Read every value below as a machine-learned estimate of what the stated method would give, not as a calculation or measurement. Some random noise has been added.

Note that the ML-predicted r2SCAN relaxed separation energy per unit area for a layer of Pt (111) on a substrate of andalusite-type Al2SiO5 (001) with a sheet density of 9.0e14 F atoms per cm² sandwiched between them (remark: not checked against measurements) is about 1.26 J/m².
When the Ti (0001)/paratellurite-type TeO2 (101) junction incorporating O at a coverage of 0.33 ML (remark: this method failed a lab check: a work of adhesion's change between two substrates) is treated with ML-predicted r2SCAN+rVV10, the work of adhesion (energy per area to part the interface into relaxed surfaces, leaving the impurity where the energy is lower) is 5.4 J/m².
The short answer is that the ML-predicted r2SCAN interface segregation energy (referenced to the dopant inside the semiconductor, negative if the best interface site attracts it) for interstitial Ni where Mo3Ge meets Si (110) (remark: an idealized interface) is about -1.68 eV.
For Pd on SiGe (110) with the In-on-Si substitution at the interface (remark: an idealized interface), ML-predicted r2SCAN gives the bulk-to-interface transfer energy (dopant energy at the best interface site minus that in the semiconductor) as -1.4 eV.
For the interfacial segregation energy (energy at the preferred interface site, taking the semiconductor interior as zero) for a single O interstitial at the buried interface of ZrGe-covered Ge (100) (remark: an idealized interface), the ML-predicted r2SCAN value is -2.3 eV.
Note that the ML-predicted r2SCAN best-site segregation energy (interface minus semiconductor interior) for an extra Ru atom between lattice sites at an interface site in the EuSi2 (ThSi2 type)/Si (110) stack (remark: an idealized interface) is -3.1 eV.
The table lists the ML-predicted r2SCAN segregation energy per dopant atom for the B-on-Si substitution at the buried interface of Ir-covered SiGe (110) (remark: an idealized interface) as -1.3 eV.
ML-predicted r2SCAN puts the relaxed work of adhesion for β-YF3-type YF3 (010) covered first with 9.0 atoms/nm² of Al and then with Rh (111) (remark: not checked against measurements) at 0.17 J/m².
Turning to the WGe2/Si (110) interface with Be on a host lattice site (remark: an idealized interface), the ML-predicted r2SCAN bulk-to-interface segregation energy amounts to -1.39 eV.
Note that the ML-predicted HSE06 binding energy (positive if they attract) (between neutral defects) for an Y–Mn defect pair (Y_Si–Mn_i) in Si is about 2.4 eV.
Evaluating the binding energy (positive if they attract) (between neutral defects) for As on O's site next to C on Si's site in α-quartz SiO2 (P3221) with ML-predicted HSE06 gives 1.5 eV.
The table lists the ML-predicted HSE06 binding energy (positive if they attract) (between neutral defects) for the C-vacancy pair (C_Ge–V_Si) in zinc-blende Si0.5Ge0.5 (modeled as an ordered alloy) as about 0.5 eV.
The ML-predicted HSE06 number for the binding energy of the complex for neutral pair from neutral constituents (isolated defects minus complex) of the Cr–Se complex (Cr<sub>Zn</sub>–Se<sub>O</sub>) in InGaZnO<sub>4</sub> (P2/m, ordered mixed crystal) is -0.44 eV.
As for spinel-type MgAl2O4 (001) covered first with H at an areal density of 13.1 nm^-2 and then with Sc (0001) (remark: not checked against measurements), the relaxed interfacial work of separation with ML-predicted r2SCAN comes out at 0.50 J/m².
The complex binding energy (neutral defects, isolated defects minus complex) obtained with ML-predicted HSE06 for substitutional Ru next to a Zn interstitial defect in diamond (carbon) is 4.25 eV.
For a system consisting of a pair made of sulfur incorporated on the germanium sublattice and the nickel interstitial (S_Ge–Ni_i) in zinc-blende SiGe (F-43m, long-range-ordered alloy), the ML-predicted HSE06 binding energy (positive if they attract) (between neutral defects) is 1.0 eV.
With the ML-predicted HSE06 functional, the pairing energy (neutral pair from neutral constituents, positive means attraction) for interstitial H next to interstitial Zr in diamond cubic Si (Fd-3m) works out to 1.6 eV.
Our ML-predicted r2SCAN estimate of the bulk-to-interface transfer energy (dopant energy at the best interface site minus that in the semiconductor) for the As_Ge substitutional defect at the buried interface of AlLaO3-covered Ge (100) (remark: an idealized interface; a learned potential made the glass) is -0.76 eV.
